Surrogate-model predictions for known or invented materials:

crystal	functional	remark	electron barrier [eV]
nickel disilicide (110) on top of silica(100) [P41212]	ML-r2SCAN+rVV10 with HSE06 band edges	this method failed a lab check	3.48
iron palladium (100) on top of yttrium scandate (110)	ML-r2SCAN+rVV10 with HSE06 band edges	this method failed a lab check	2.59
titanium disilicide (021) [Cmcm] on top of lithium antimonide (100), lattice match 3	ML-r2SCAN+rVV10 with HSE06 band edges	this method failed a lab check	0.85
Pm(0001) on top of CdZnTe2(100) [zincblende (110)]	ML-r2SCAN+rVV10 with HSE06 band edges	this method failed a lab check; 4f levels left out	0.33
ditungsten boride (001) on top of strontium hafnate (010), lattice match 2	ML-r2SCAN+rVV10 with HSE06 band edges	this method failed a lab check	2.02
nickel monoaluminide (110) on top of AlInAs2(100) [zincblende (110)]	ML-r2SCAN+rVV10 with HSE06 band edges	this method failed a lab check	0.38
P63/mmc AuSn(10-10) on Pn-3m SiC2N4(100)	ML-r2SCAN+rVV10 with HSE06 band edges	this method failed a lab check	3.41
protactinium(110) on top of tetragonal hafnium oxide (100), lattice match 2	ML-r2SCAN+rVV10 with HSE06 band edges	this method failed a lab check	1.53
Pmmn TaNi3(100) on Pnna BiTaO4(100), fit 2	ML-r2SCAN+rVV10 with HSE06 band edges	this method failed a lab check	1.25
C2/m TiO(20-1) on P42/mnm SnO2(101)	ML-r2SCAN+rVV10 with HSE06 band edges	this method failed a lab check	-0.41
LaZn(100) on top of AlInN2(100) [wurtzite (11-20)]	ML-r2SCAN+rVV10 with HSE06 band edges	this method failed a lab check	0.71
Co2FeGa(111) on top of lanthanum rhodate (110)	ML-r2SCAN+rVV10 with HSE06 band edges	this method failed a lab check	0.79